Rough figures, taken from calculations and perturbed at random

Crystal  Symmetry  Case  Theory  Result
α-Al₂O₃  R-3c, #167  magnesium–zirconium defect pair (Mg_Al–Zr_Al)  approximate HSE06  complex binding energy ((Mg_Al-Zr_Al)⁺ from Mg_Al⁰ + Zr_Al⁺, energy released on pairing) 0.42 eV
wurtzite GaN  P63mc  S on N's site next to interstitial H  approximate HSE06  complex binding energy (neutral pair from neutral constituents, energy released on pairing) 2.07 eV